Approximate values: calculated results with some random noise added.

Approximate r²SCAN+rVV10 with HSE06 band edges predicts the n-SBH for CuAu(101) on HfGeO4(112) (scheelite structure) to be 2.95 eV.
Note that the approximate r²SCAN+rVV10 with HSE06 band edges n-SBH for the IrO2(100) (P42/mnm)/RbDyO2(0001) (R-3m) interface (remark: this method failed a lab check: a barrier's change between two metals on one substrate; 4f levels left out) is about 4.39 eV.
The approximate r²SCAN with HSE06 band edges number for the n-SBH of an Er3Si5 contact on β-Ga2O3(001) (remark: this method failed its lab check; 4f levels left out) is -0.29 eV.
Here the n-SBH for the Mo5Si3(100) (I4/mcm)/PbS(100) (Fm-3m) interface (remark: this method failed a lab check: a barrier's change between two metals on one substrate) is given by approximate r²SCAN+rVV10 with HSE06 band edges as about 0.02 eV.
In the approximate r²SCAN with HSE06 band edges description of MgCu2 on AlGaN2(10-10) (remark: this method failed its lab check), the n-SBH is about 2.73 eV.
When a Zr5Ge3 contact on AlGaN2(000-1) (remark: this method failed its lab check) is treated with approximate r²SCAN with HSE06 band edges, the n-SBH is 1.9 eV.
In this work, the n-SBH for ScRe2 on Si(111) (remark: this method failed its lab check) at the approximate r²SCAN with HSE06 band edges level is about 0.2 eV.
